Estimates, from a fitted model

For each compound: ML-estimated Debye temperature θ_D [kelvins]; ML-estimated Young's modulus [GPa]; ML-estimated atomic volume [Å³]
LaV6Ge6 (P6/mmm): 488 237 15.7
Mn3Ge2Te6: 156 36.4 28
SrCo2Bi9: 134 49.3 28
RuBi3: 135 62 26
Sr8Ga33Si13: 294 76 20
Ir2Rh3F15: 292 77 12.0
NaIn0.985Ga0.015Si: 245 43.5 24
Cr5S8: 424 123 16.7
Mn0.01Zn0.99Sb (Pbca): 244 79 24
Ca16Nd6Zn7: 198 28.4 35
Ni11Pt (Immm): 421 224 11.3
RbFe: 117 11.6 39
F: 157 8.9 15.2
TbAlAg: 260 98 21
TbSi2Pt2: 252 127 16.9
SrRu4P12: 565 239 15.4